Output of a DFT surrogate for real and hypothetical materials.

With ML-PBEsol+U, we obtain for YTiO3 in Pnma an ε$_{inf}$ of 5.49. Calculations on NaInHfTeSe6 in C2 with ML-DFT (r2SCAN) yield a r2SCAN high-frequency relative permittivity of 9.4. Calculations on monoclinic AlY$_{15}$O$_{24}$ in C2, No. 5 with ML-hybrid DFT (HSE06) yield an ε$_{inf}$ of 3.50. Calculations on rhombohedral Mn$_3$Fe$_2$(TeO$_3$)$_6$ in R-3c, No. 167 with ML-hybrid DFT (HSE06) yield an ε$_{inf}$ of 4.27. Calculations on monoclinic HgAl$_4$O$_7$ in C2/c, No. 15 with ML-PBE0 yield an ε$_{inf}$ of 2.95. Calculations on hexagonal GdAlO$_3$ in P6$_3$/mmc, No. 194 with ML-r2SCANh yield an ε$_{inf}$ of 3.63. Calculations on monoclinic NaYZrS$_4$ in P2/m, No. 10 with ML-HSE06, on the structure from r2SCAN yield an electronic contribution to the relative permittivity at the HSE06 level of 5.33. With ML-r2SCAN+U and HSE06, we obtain for rhombohedral Ca$_{18}$Mn$_3$As$_5$O$_{36}$ in R-3m, No. 166 an ε$_{inf}$ of 3.43.